| formula | symmetry | system | method | remark | result |
|---|---|---|---|---|---|
| orthorhombic Rb$_2$SiSb$_2$ (130) surface | #72 | from the bulk band edges | ML-HSE06 | - | ionization energy 2.69 eV |
| orthorhombic Mg$_4$Na$_3$SbTe$_2$S$_6$ | #38 | - | ML-r2SCAN+rVV10 | - | bulk modulus B$_0$ 36.6 GPa |
| LaRh$_2$ on BeTe (110) | - | - | ML-r2SCAN | - | specific interface energy γ$_i$ -0.32 J/m^2 |
| triclinic NaTmSe$_2$O$_8$ | #2 | Ce replacing Na (Ce$_{Na}$) | ML-r2SCAN with HSE06 band edges | further charges may be stable; 4f levels left out | acceptor ionization energy (1-/0) 4.23 eV |